Machine-learning estimates, not calculations

Task: estimate the ML-predicted r2SCAN+rVV10 result for Li(110) on VN(110) (rock salt structure) (remark: this method has passed no lab check, and failed one on pairs that react).
Answer: work of interfacial separation per unit area 2.5 J m⁻²

Q: What does ML-predicted r2SCAN+rVV10 give for ruthenium aluminide (110) deposited on ruthenium(10-10)?
A: The interface separation energy is 4.8 J m⁻².